Estimates for ideal, clean interfaces

Calculations on scandium phosphate (110) with a BaMoO3 (100) overlayer with surrogate r2SCAN+rVV10 (remark: this method failed a lab check: work of separation) yield a work of separation of 1.04 J/m².
Calculations on BST50 (110) [perovskite (100)] with a NbPd3 (001) overlayer with surrogate r2SCAN+rVV10 (remark: this method failed a lab check: work of separation) yield a work of separation of 2.7 J/m².
Calculations on SrSn2As2 (0001) with a pentatitanium trisilicide (10-10) overlayer with surrogate r2SCAN+rVV10 yield a work of separation of 1.61 J/m².
Calculations on P213 OsSi(110) on P-62m SrP(10-10) with surrogate r2SCAN+rVV10 yield a work of separation of 2.1 J/m².
Calculations on SrGa2Te4 (010) with a calcium magnesium nitride (0001) overlayer with surrogate r2SCAN+rVV10 yield a work of separation of 0.62 J/m².
Calculations on Ag3Sn (100) with an YPt3 (111) overlayer with surrogate r2SCAN+rVV10 yield a work of separation of 2.83 J/m².
Calculations on yttrium phosphate (110) with a cubic tantalum nitride (100) overlayer with surrogate r2SCAN+rVV10 (remark: this method failed a lab check: work of separation) yield a work of separation of 1.06 J/m².
With surrogate r2SCAN+rVV10, we obtain for holmium (10-11) with a Ti2AlN (0001) overlayer a work of separation of 3.11 J/m².
With surrogate r2SCAN+rVV10, we obtain for the Cu3Au (111)/hafnium carbide (001) interface (remark: this method has passed no lab check, and failed one on pairs that react) a work of separation of 2.34 J/m².
With surrogate r2SCAN+rVV10, we obtain for tetragonal zirconia (100) with a zirconium dodecaboride (100) overlayer (remark: this method failed a lab check: work of separation) a work of separation of 1.87 J/m².
Calculations on Fm-3m Co(110) on I4/mmm Pt2Si(101) with surrogate r2SCAN+rVV10 yield a work of separation of 3.79 J/m².
With surrogate r2SCAN+rVV10, we obtain for barium magnesium niobate (01-11) with a barium stannate (100) overlayer a work of separation of 2.88 J/m².